Properties predicted by machine learning (not calculations).

Task: estimate the ML-r2SCAN+D3 result for non-crystalline Ge–Sb–Se (43 at.% Ge, 17 at.% Sb and 40 at.% Se) (remark: a learned potential made the glass).
Answer: formation energy -0.06 eV/atom

Task: estimate the ML-r2SCAN+rVV10 result for bilayer WLi2S4 (remark: this method failed a lab check).
Answer: work of separation 0.183 J/m²

Q: What does ML-r2SCAN+rVV10 give for K3Pr3Ge3Se8O4 (space group Cm) (remark: without LO-TO splitting)?
A: The top optical phonon is 749 cm-1.

Q: What does ML-DD-RSH-CAM give for antisite copper on the palladium sublattice in BiCuPdS3 (space group P212121) (remark: further charges may be stable)?
A: The transition level above valence band (0/-1) is 1.13 eV.

Task: estimate the ML-HSE06+SOC result for In0.3125Ga0.6875As0.875Sb0.125/In0.3125Al0.6875P on GaAs0.9375P0.0625(001) (remark: this method failed a lab check).
Answer: hole barrier from the first layer into the second 1.18 eV

Q: What does ML-r2SCAN with HSE06's shift give for amorphous Hf83In17 oxide (remark: a learned potential made the glass; this method failed a lab check)?
A: The estimated Tauc gap is 4.79 eV.

Task: estimate the ML-r2SCAN+rVV10 result for a cubic FeCo(110)/L12 VIr3(100) junction (remark: this method failed a lab check).
Answer: work of separation 5.53 J/m²

Task: estimate the ML-r2SCAN meta-GGA result for Ti5Ge3 on ZnS(001).
Answer: interface energy 0.16 J/m²